Rough figures, taken from calculations and perturbed at random.

Approximate HSE06 puts the pairing energy (Lu$_{\mathrm{Hf}}$ (q = -1) + S$_{\mathrm{O}}$ (q = +8) → (Lu$_{\mathrm{Hf}}$-S$_{\mathrm{O}}$) (q = +7), energy released on pairing) for the S-Lu pair (S$_{\mathrm{O}}$–Lu$_{\mathrm{Hf}}$) in m-HfO$_2$ (remark: Lu_Hf–S_O(+7) may not be converged; S_O(+8) may not be converged; a level of Lu_Hf–S_O may be missing) at about 1.76 eV.
Result for the H-N pair (H$_{\mathrm{i}}$–N$_{\mathrm{C}}$) in 4H-SiC (P6$_3$mc, #186), approximate HSE06 level, pairing energy (p-type limit, E$_F$ = E$_v$, energy released on pairing): about -0.2 eV.
Going by approximate r²SCAN, the pairing energy (Ga$_{\mathrm{As}}$ (q = -1) + In$_{\mathrm{Ga}}$ (q = 0) → (Ga$_{\mathrm{As}}$-In$_{\mathrm{Ga}}$) (q = -1), energy released on pairing) for the In-Ga pair (In$_{\mathrm{Ga}}$–Ga$_{\mathrm{As}}$) in zinc-blende GaAs should be about 0.06 eV.
Based on approximate HSE06, the pairing energy (Ca$_{\mathrm{Ga}}$ (q = -1) + V$_{\mathrm{Ga}}$ (q = +1) → (Ca$_{\mathrm{Ga}}$-V$_{\mathrm{Ga}}$) (q = 0), energy released on pairing) for the vacancy-Ca pair (V$_{\mathrm{Ga}}$–Ca$_{\mathrm{Ga}}$) in α-GaN (remark: the host may rearrange around Ca_Ga–v_Ga(0); Ca_Ga–v_Ga can rearrange into a lower defect) is estimated at about 1.8 eV.
The table lists the approximate HSE06 pairing energy (p-type limit, E$_F$ = E$_v$, energy released on pairing) for an oxygen–hafnium divacancy (V$_{\mathrm{O}}$–V$_{\mathrm{Hf}}$) in hafnon (HfSiO$_4$) (remark: the host may rearrange around v_Hf–v_O(+3); v_Hf–v_O(+3) may not be converged; the host may rearrange around v_Hf(+2)) as 0.78 eV.
The value we adopt for the approximate HSE06 pairing energy (F$_{\mathrm{O}}$ (q = +1) + Zr$_{\mathrm{Sc}}$ (q = +1) → (F$_{\mathrm{O}}$-Zr$_{\mathrm{Sc}}$) (q = +2), energy released on pairing) of the Zr-F pair (Zr$_{\mathrm{Sc}}$–F$_{\mathrm{O}}$) in bixbyite Sc$_2$O$_3$ is about -0.70 eV.
In the case of the Sc-Cl pair (Sc$_{\mathrm{Si}}$–Cl$_{\mathrm{C}}$) in 4H-SiC, the pairing energy (Cl$_{\mathrm{C}}$ (q = +3) + Sc$_{\mathrm{Si}}$ (q = -1) → (Cl$_{\mathrm{C}}$-Sc$_{\mathrm{Si}}$) (q = +2), energy released on pairing) from approximate HSE06 is about 2.11 eV.
The short answer is that the approximate HSE06 pairing energy (n-type limit, E$_F$ = E$_c$, energy released on pairing) for the N-Al pair (N$_{\mathrm{O}}$–Al$_{\mathrm{Hf}}$) in ferroelectric orthorhombic HfO$_2$ is about -0.3 eV.
Modelling the vacancy-C pair (V$_{\mathrm{Si}}$–C$_{\mathrm{Si}}$) in zinc-blende SiGe (F$\bar{4}$3m, #216, alloy in an ordered configuration) (remark: C_Si–v_Si(0) can rearrange into a lower defect; C_Si–v_Si can rearrange into a lower defect; C_Si(0) can rearrange into a lower defect) with approximate r²SCAN, one finds that the pairing energy (C$_{\mathrm{Si}}$ (q = 0) + V$_{\mathrm{Si}}$ (q = 0) → (C$_{\mathrm{Si}}$-V$_{\mathrm{Si}}$) (q = 0), energy released on pairing) is about 0.2 eV.
